Machine-learning estimates, not calculations

HfO2 [Pca21], P at an O site beside Ba in place of one Hf atom by ML-HSE06 → association energy for Ba_Hf(-2) + P_O(+1) → Ba_Hf–P_O(-1) 1.25 eV
4H-SiC [P63mc], Mg on C's site next to Te on C's site by ML-predicted HSE06 → binding energy (positive if they attract) (Mg_C(-2) + Te_C(0) → Mg_C–Te_C(-2)) 0.68 eV
silicon, interstitial Na atom with the Mn interstitial as its nearest neighbour by ML-HSE06 → binding energy with the Fermi level at the conduction band's bottom 0.35 eV
corundum (Al2O3), complex of a beryllium atom at an interstitial site and a copper interstitial by surrogate HSE06 → complex binding energy, Be_i(+2) + Cu_i(+1) → Be_i–Cu_i(+3) -0.4 eV